These calculated values have been blurred a little, so none is exact.

If you need the conduction offset (film less substrate) for SrIn2O4(001)/AgInO2(01-12), approximate r²SCAN+rVV10 with HSE06 band edges gives about 0.8 eV.
Approximate HSE06 | W_Hf in o-HfO2 (#29) (remark: some electrons of W_Hf(-4) may be the host's own) | metastable transition level below conduction band (-4/-5) | 0.6 eV
For the Ge-site Ga impurity in the amorphous overlayer of Ti0.33(Si,Ge)0.67/Si0.5Ge0.5 contact sample #3 (site #6, neighbors Ti ×3, Ge ×1, Si ×2), the approximate r²SCAN (VASP, unrelaxed) shift of the electron barrier is 0.21 eV.
Checked the approximate LDA (VASP, on a learned potential's structure, mesh ang: 32) segregation energy per defect for a Σ13(510) grain boundary in copper with carbon segregated to interstitial site 2 and got about -1.1 eV.
Note on the Ba0.5Sr0.5Hf0.25Ti0.75O3/KNbO3 heterojunction grown on SrTiO3(001) (remark: this method failed a lab check: barrier for electrons): electron barrier from the first layer into the second with approximate dielectric-dependent hybrid + spin-orbit coupling is -0.79 eV.
Modelling a Σ11(113) grain boundary in iridium with nitrogen occupying interstitial position 1 with approximate r2SCAN, one finds that the segregation energy per defect is -0.93 eV.
Estimated lowest energy found relative to the nearest pair (charge +2, 5.08 Å apart) for the (Cl_S–Re_Mo) defect complex in 2H-MoS2 (approximate r2SCAN): about -0.25 eV.
Modelling the (S_As–Va_Ga) defect complex in GaAs with approximate r2SCAN, one finds that the lowest energy found relative to the nearest pair (charge -2, 4.7 Å apart) is 0.87 eV.
The approximate r²SCAN+rVV10 with HSE06 band edges data give the hole barrier from the lower sheet into the upper for a vertical phosphorene/SnSe2 heterostructure of monolayers (remark: unreliable, as it has next to no gap; this method failed a lab check: barrier for holes) as -1.23 eV.
For the (Bi_Si–P_Si) defect complex in Si, we find the approximate HSE06 binding energy (positive if they attract) (between neutral defects) to be 0.88 eV.
With exchange and correlation described by approximate HSE06, the metastable transition level below conduction band (+3/+2) for N_O in β-Ga2O3 is 3.3 eV.
Within the approximate r²SCAN (Ansatz, on VASP's structure, k points: 4) approximation, the segregation energy from the bulk for substitutional As on Si site 1 (4 Ti and 1 Si neighbors) in the film of the amorphous Ti0.50Si0.50/Si contact (sample 1) takes the value about -0.82 eV.
